Estimated by a model fitted to DFT

rutile SnO2 in P4_2/mnm, hafnium–tantalum complex (Hf_Sn–Ta_Sn) / ML-predicted HSE06 / binding energy E_b (positive if bound) for Hf_Sn^{×} + Ta_Sn^{•} ⇌ (Hf_Sn-Ta_Sn)^{•} 0.16 eV